ML-r2SCAN gives Fe5 La4 Ru2 [P2/m, no. 10] an absorptance averaged over the solar spectrum in the opaque limit of 40 %.